# Machine-learning estimates for possibly hypothetical materials (not calculations)

Calculations on N vacancy migration in yttrium indium nitride YInN2 (Pmma, #51) (ion charge: -3, path: the easiest) with ML-r2SCAN on a learned potential's paths yield a migration barrier of 1.29 eV.